These notes report only estimates from a machine-learned model of what the named methods would give, not calculations or measurements. Some random noise has been added.

For substitutional Be at the buried interface of Zr2Si-covered Si(111) (remark: an idealized interface), the ML-r2SCAN segregation energy per atom (most stable interface position minus a position inside the semiconductor) is -1.83 eV.
The short answer is that the ML-r2SCAN dopant segregation energy for W at an interstitial site at the boundary between Ge(001) and a film of Cr (remark: an idealized interface) is -3.7 eV.
System: Ti5Sn3 on Si(111) with the Sb_Si substitutional defect at the interface (remark: an idealized interface); functional: ML-r2SCAN; segregation energy (final minus initial energy as the dopant leaves the semiconductor interior for the best interface site): -0.8 eV.
When B substituting for Si at the buried interface of Pt (fcc)-covered SiGe(001) (remark: an idealized interface) is treated with ML-r2SCAN, the segregation energy (best interface site versus semiconductor bulk, negative values favour pile-up) is -0.2 eV.
Result for C on the Si sublattice sitting between the V5Si3 film and the SiGe(001) surface (remark: an idealized interface), ML-r2SCAN level, segregation energy (negative when the best interface site is more stable than a site inside the semiconductor): -1.6 eV.
